Ba2CaMg3Sn4 [P-4m2] / ML-DFT (r2SCAN) / cohesive energy with spin-orbit coupling 2.9 eV/atom